Estimates, from a fitted model

# ML-estimated thermal conductivity κ [W/(cm K)]; ML-estimated volume per atom [Å³]; ML-estimated bulk modulus [gigapascals]; ML-estimated rigidity modulus [GPa]; ML-estimated θ_D [kelvins]
K0.28Tl0.72SbO3 | 0.018, 16.9, 60, 31.9, 285
GeTe3Zr | 0.011, 29, 30.7, 18.1, 187
Al5O12Sm3 | 0.08, 11.1, 181, 106, 638
LiFe0.9Mn0.1PO4 | 0.029, 10.6, 91, 47.7, 568
As3BS10Zn3 | 0.011, 22, 29.5, 16.6, 254
HISSi | 0.033, 26, 11.8, 6.8, 156
F8GdLi2Y | 0.037, 12.2, 79, 34.1, 389
CuOPSe | 0.017, 16.4, 49.8, 23.3, 266
Sc2Se7Si2 | 0.022, 25, 36.4, 19.6, 232
Bi2YbZn2 | 0.019, 27, 46.0, 19.4, 164
SnS0.1O0.9 | 0.026, 19.5, 32.5, 22.9, 262
Na3P6Pd2S22Sb3 | 0.011, 24, 19.2, 10.3, 205
Ru0.7Sc0.3SO4 | 0.038, 12.7, 62, 34.8, 400
K5H2F7 | 0.027, 15.9, 29.2, 15.3, 326
Ce3Fe0.02Ni0.08Al1.6S7 (P63) | 0.013, 23, 64, 28.3, 292
Ag2ICl | 0.0021, 28, 30.0, 5.3, 106